ML-r²SCAN+rVV10 gives LaTlGeS₄ [P2₁/m] a hole effective mass mh* of 0.91 m₀.

ML-r²SCAN+rVV10 gives 59CaO·41SiO₂ glass (remark: a learned potential made the glass) an energy of formation ΔEf of -3.25 eV per atom.

ML-DFT-r2SCAN gives BaMg3In2Si2O10F2 [C2] (temperature: 300) a r2SCAN-BTE orientationally averaged lattice thermal conductivity at 300 K in the isotopically pure limit of 3.04 W m⁻¹ K⁻¹.

ML-r²SCAN with HSE06 band edges gives Mg_{Te} in Cd₇Te₆S [R3m] (remark: further charges may be stable) a (+1/0) level relative to the valence band maximum of 0.97 eV.

ML-r²SCAN+rVV10 with HSE06 band edges gives Im-3m Li(111) on P-3m1 ZrSe2(0001), fit 2 (remark: this method failed a lab check) a ΦBn of 0.15 eV.

ML-r²SCAN+rVV10 with HSE06 band edges predicts that Cmc21 Si2N2O(100) on C2/c Ta2O5(100) has a ΔEv (Si₂N₂O relative to Ta₂O₅) of 0.73 eV.

ML-r²SCAN with HSE06 band edges predicts that Cl_{S} in AlAgP₂S₆ [Fdd2] (remark: further charges may be stable) has a (0/-1) level relative to the valence band maximum of 1.58 eV.

ML-r²SCAN+rVV10 gives amorphous As69Sb5Te26 (remark: a learned potential made the glass) an energy of formation ΔEf of 0.13 eV per atom.

ML-r²SCAN+rVV10 predicts that Fd-3m LaRu2(100) on Fm-3m BaO(100) (remark: this method failed a lab check) has an interface separation energy of 1.39 J/m2.

ML-DFT-r2SCAN predicts that Zn₃LaAs₃ [R3̄] has a formation enthalpy of -0.72 eV per atom.

ML-HSE06 + SOC predicts that the interface of GaP₀.₀₆₂₅As₀.₉₃₇₅ with In₀.₁₂₅Al₀.₈₇₅As₀.₁₂₅P₀.₈₇₅ on GaP(001) (remark: this method failed a lab check) has a ΔEv (GaAs₀.₉₃₇₅P₀.₀₆₂₅ relative to In₀.₁₂₅Al₀.₈₇₅As₀.₁₂₅P₀.₈₇₅) of 1.01 eV.

ML-DFT-r2SCAN predicts that AgMgY [P6̄2m] has a ħω_p of 3.88 eV.

ML-r²SCAN+rVV10 with HSE06 band edges predicts that cubic Laves phase YNi₂(110) deposited on trigonal Te(101̄0) (remark: this method failed a lab check) has a ΦBn of 0.33 eV.

ML-DFT-r2SCAN gives PbLa₂Ge [I4̄c2] a bulk modulus K of 55 GPa.

ML-DFT-r2SCAN predicts that Ni₂SbO₃ [P1̄] has a bulk modulus K of 90 GPa.

ML-r²SCANh predicts that Mg7Be8Si16GeP32 [P-4] has a formation enthalpy of -0.40 eV per atom.

ML-r²SCAN+rVV10 with HSE06 band edges gives Mg on Al's site in Ga7AlSb8 [F-43m] (remark: further charges may be stable) a (0/-1) level relative to the valence band maximum of 0.01 eV.

ML-r²SCAN with HSE06 band edges predicts that Vac_{La} in PuLaBaO₆ [P3̄1c] (in the growth that favours it most) (remark: further charges may be stable) has an E_form (EF at midgap) of 3.97 eV.

ML-r²SCAN with HSE06's shift gives Y₁₉Te₇₀S₁₁ glass (remark: a learned potential made the glass; this method failed a lab check) a predicted Tauc gap of 0.87 eV.

ML-DFT-r2SCAN predicts that CuSc₁₄Np₇Si₁₇ [I4mm] has a ħω_p of 1.34 eV.

ML-r²SCAN+U predicts that NaCrS₂O₈ [P1] has a formation enthalpy of -1.88 eV per atom.

ML-r²SCAN+rVV10 gives CuZn(110) on baryte-type BaSO₄(001) (remark: this method failed a lab check) a work of interfacial separation per unit area of 0.41 J/m2.

ML-DFT-r2SCAN gives BP(110) covered by ZrCu₅ an interfacial energy σ of 1.22 J/m2.

ML-DFT-r2SCAN predicts that a (202̄1)-oriented surface of Rb₃La₂Ge₂Pd₇ [P3] has a surface energy σ of 0.49 J/m2.

an ML model of a dielectric-dependent hybrid + SOC predicts that the interface of β-Ga₁.₇₅Al₀.₂₅O₃ with β-Ga₁.₅In₀.₅O₃ on β-Al₀.₂₅Ga₁.₇₅O₃(2̄01) (remark: this method failed a lab check) has a ΔEc (β-In₀.₅Ga₁.₅O₃ relative to β-Al₀.₂₅Ga₁.₇₅O₃) of -0.40 eV.

ML-DFT-HSE06 predicts that Mo₂TaO₆ [R3̄c] has a predicted band gap Eg of 0.48 eV.

ML-DFT-HSE06 predicts that ZnAl₂SiTe₂Se₂ [P1] has a predicted band gap Eg of 2.03 eV.

ML-r²SCAN+rVV10 predicts that 34.2Al₂O₃·49.7SiO₂·16.1HfO₂ glass (remark: a learned potential made the glass) has a Young modulus of 109 GPa.

ML-DFT-r2SCAN predicts that amorphous W45Cu38B17 (remark: a learned potential made the glass) has a mass density of 14.15 g/cc.

ML-G0W0 with spin-orbit coupling predicts that Al₄Si₃Ag₆Te₃S₁₂ [Cmc2₁] has a predicted band gap Eg of 2.71 eV.

ML-DFT-r2SCAN gives Co₄MgScB₄ [Cmmm] a formation enthalpy of -0.37 eV per atom.

ML-r²SCAN+rVV10 gives CuZn(110) on rutile-type IrO₂(100) (remark: this method failed a lab check) a work of interfacial separation per unit area of 2.70 J/m2.